Values estimated by a neural network for materials that may not exist (not first-principles results)

Crystal & Space group & System & Functional & Result \\
\hline
trigonal Ca2Bi2Se5 & P-3m1 & - & ML-r2SCAN+rVV10 & average lattice thermal conductivity κL at 300 K without isotope scattering (Boltzmann transport equation, r2SCAN) 2.5 W/(m·K) \\
MgPdO3 & R3c & at 300 K & ML-r²SCAN & isotopically pure lattice thermal conductivity 37 W/(m·K) \\
cubic CaCd3Se4 & P-43m & temperature: 300 & ML-r2SCAN+rVV10 & average lattice thermal conductivity κL at 300 K without isotope scattering (Boltzmann transport equation, r2SCAN) 2.3 W/(m·K) \\
MnFe7(PO4)8 & C2/m & at 300 K & ML-r2SCAN+U & isotopically pure lattice thermal conductivity 4 W/(m·K) \\
CuAl2TaN4 & P-3m1 & temperature: 300 & ML-r²SCAN & average lattice thermal conductivity κL at 300 K without isotope scattering (Boltzmann transport equation, r2SCAN) 29 W/(m·K) \\
BaMgSbF & P4/nmm & - & ML-r²SCAN & average lattice thermal conductivity κL at 300 K without isotope scattering (Boltzmann transport equation, r2SCAN) 4 W/(m·K) \\
monoclinic Sr3LaHfAgTe2Se5 & C2/c & at 300 kelvin & ML-r2SCAN+rVV10 & isotopically pure lattice thermal conductivity 0.8 W/(m·K) \\
hexagonal Ba2Ag2SbP & P-6m2 & at 300 kelvin & ML-r2SCAN+rVV10 & isotopically pure lattice thermal conductivity 2.1 W/(m·K) \\
monoclinic ScSb3Te6 & P2_1/m & temperature: 300 & ML-r²SCAN & average lattice thermal conductivity κL at 300 K without isotope scattering (Boltzmann transport equation, r2SCAN) 0.7 W/(m·K) \\
tetragonal MgSnP2 & P4_12_12 & at 300 kelvin & ML-r²SCAN & isotopically pure lattice thermal conductivity 12 W/(m·K) \\
tetragonal Ta2BeFe2Mo3O12 & I4_1/a & at 300 kelvin & ML-r2SCAN+U & isotopically pure lattice thermal conductivity 5 W/(m·K) \\
monoclinic Sr2Cu2UO5 & C2/m & at 300 kelvin & ML-r²SCAN & isotopically pure lattice thermal conductivity 4 W/(m·K) \\
CaYGaO4 & Pnma & at 300 K & ML-r²SCAN & isotopically pure lattice thermal conductivity 10 W/(m·K) \\
Mg3WN4 & Pbca & - & ML-r²SCAN & average lattice thermal conductivity κL at 300 K without isotope scattering (Boltzmann transport equation, r2SCAN) 24 W/(m·K) \\
orthorhombic Rb2LiAlP2 & Cmce & at 300 kelvin & ML-r²SCAN & isotopically pure lattice thermal conductivity 2.7 W/(m·K) \\
orthorhombic GaTiO3 & I222 & - & ML-r²SCAN & average lattice thermal conductivity κL at 300 K without isotope scattering (Boltzmann transport equation, r2SCAN) 8 W/(m·K) \\
tetragonal HgBe4S5 & I-4 & - & ML-r2SCAN+rVV10 & average lattice thermal conductivity κL at 300 K without isotope scattering (Boltzmann transport equation, r2SCAN) 8 W/(m·K) \\
monoclinic AlGaAg2Hg2S6 & Cm & - & ML-r²SCAN & average lattice thermal conductivity κL at 300 K without isotope scattering (Boltzmann transport equation, r2SCAN) 0.4 W/(m·K) \\
BeB2O4 & I4cm & at 300 K & ML-r²SCAN & isotopically pure lattice thermal conductivity 49 W/(m·K) \\
orthorhombic Cs2AuBi & Cmme & - & ML-r²SCAN & average lattice thermal conductivity κL at 300 K without isotope scattering (Boltzmann transport equation, r2SCAN) 0.4 W/(m·K) \\
trigonal KIn3SnSi2Se6 & P312 & temperature: 300 & ML-r2SCAN+rVV10 & average lattice thermal conductivity κL at 300 K without isotope scattering (Boltzmann transport equation, r2SCAN) 0.7 W/(m·K) \\
tetragonal Ta2In2BiRuO12 & P4bm & at 300 kelvin & ML-r2SCAN+U & isotopically pure lattice thermal conductivity 5 W/(m·K) \\
Sr2CaTeO6 & Fm-3m & - & ML-r²SCAN & average lattice thermal conductivity κL at 300 K without isotope scattering (Boltzmann transport equation, r2SCAN) 1.9 W/(m·K) \\
triclinic CsScNb2Bi2O10 & P-1 & at 300 kelvin & ML-r²SCAN & isotopically pure lattice thermal conductivity 1.4 W/(m·K) \\
tetragonal AlInGa2As4 & I-42m & temperature: 300 & ML-r²SCAN & average lattice thermal conductivity κL at 300 K without isotope scattering (Boltzmann transport equation, r2SCAN) 22 W/(m·K) \\
orthorhombic Ag3BiTe3 & Pmn2_1 & - & ML-r2SCAN+rVV10 & average lattice thermal conductivity κL at 300 K without isotope scattering (Boltzmann transport equation, r2SCAN) 0.3 W/(m·K) \\
monoclinic HgZn2Se3 & C2 & at 300 kelvin & ML-r2SCAN+rVV10 & isotopically pure lattice thermal conductivity 1.6 W/(m·K) \\
monoclinic C12H12N2O2 & P2_1/c & temperature: 300 & ML-r²SCAN & average lattice thermal conductivity κL at 300 K without isotope scattering (Boltzmann transport equation, r2SCAN) 1.9 W/(m·K) \\
trigonal Si4TeS3 & P3_1 & at 300 kelvin & ML-r²SCAN & isotopically pure lattice thermal conductivity 5 W/(m·K) \\
hexagonal La3(TeO6)(InO3) & P6_3 & at 300 kelvin & ML-r²SCAN & isotopically pure lattice thermal conductivity 2.9 W/(m·K) \\
tetragonal ZnFeF4 & P4mm & at 300 kelvin & ML-r2SCAN+U & isotopically pure lattice thermal conductivity 6 W/(m·K) \\
monoclinic Rb2Li3CuSeS2 & P2_1/c & - & ML-r2SCAN+rVV10 & average lattice thermal conductivity κL at 300 K without isotope scattering (Boltzmann transport equation, r2SCAN) 1.3 W/(m·K) \\